Machine-learning estimates, not calculations

We ran ML-r²SCAN+rVV10 on orthorhombic Mo$_{2}$C(101) covered by cubic TiRu(100) and found that its interface separation energy is 5.45 J/m2.
We ran ML-r²SCAN+rVV10 on a TiAl(101) coating on FeSi-structured CoSi(110) (remark: this method has passed no lab check, and failed one on pairs that react) and found that its work of interfacial separation per unit area is 3.23 J/m2.
We ran ML-r²SCAN+rVV10 on hexagonal YCu$_{5}$(0001) covered by orthorhombic ZrSi$_{2}$(010) and found that its interface separation energy is 3.73 J/m2.
We ran ML-r²SCAN+rVV10 on tetragonal HfO$_{2}$(100) covered by tetragonal CrO$_{2}$(110) (remark: this method failed a lab check: work of separation) and found that its interface separation energy is 1.48 J/m2.
When orthorhombic ZrGeTe$_{4}$(010) covered by rhombohedral Ti$_{5}$Al$_{2}$C$_{3}$(0001) is calculated with ML-r²SCAN+rVV10 (remark: this method failed a lab check: work of separation), the interface separation energy is 2.6 J/m2.
When tetragonal BaTiO$_{3}$(110) covered by cubic BAs(110) is calculated with ML-r²SCAN+rVV10, the interface separation energy is 1.55 J/m2.
When hexagonal Ti(0001) covered by monoclinic Nb$_{6}$C$_{5}$(11-1) is calculated with ML-r²SCAN+rVV10, the interface separation energy is 5.06 J/m2.
When cubic Nb$_{3}$Sn(100) covered by cubic Cu(100) is calculated with ML-r²SCAN+rVV10, the interface separation energy is 3.15 J/m2.
We ran ML-r²SCAN+rVV10 on Fm-3m Au(111) on P63/mcm Ti5Si3(10-10) and found that its interface separation energy is 3.72 J/m2.
We ran ML-r²SCAN+rVV10 on cubic VH$_{2}$(111) covered by orthorhombic V$_{2}$B$_{3}$(010) and found that its interface separation energy is 3.74 J/m2.
When tetragonal PrOI(001) covered by cubic Rh(111) is calculated with ML-r²SCAN+rVV10 (remark: this method failed a lab check: work of separation), the interface separation energy is 0.62 J/m2.
We ran ML-r²SCAN+rVV10 on Pm-3m YMg(110) on Pnma GeSe(001) (remark: this method failed a lab check: work of separation) and found that its interface separation energy is 1.72 J/m2.